ML estimates for real and hypothetical materials:

Within ML-HSE, ZnSnTe2Se [I-42d] is found to have an optical permittivity ε_opt of 8.9. indium zinc sulfide [Fd-3m] was studied in ML-HSE, where its optical permittivity ε_opt equals 6.19. Mn3Zn3NiBi4O16 [P3] was studied in ML-r2SCAN+U and HSE06, where its optical permittivity ε_opt equals 6.06. Within ML-r²SCAN, Li2Sm2ZrSe6 [Cc] is found to have a r2SCAN electronic dielectric constant of 7.34. Ba3Si2As4 [C2/c] was studied in ML-HSE, where its optical permittivity ε_opt equals 8.3. Within ML-r²SCAN, Sr3MgV2Bi2O12 [Cmc2_1] is found to have an optical permittivity ε_opt of 3.78. AcHO [Pnma] was studied in ML-r²SCAN, where its optical permittivity ε_opt equals 4.43. Within ML-r²SCAN, GaAuZrS3 [Cm] is found to have an optical permittivity ε_opt of 10.7.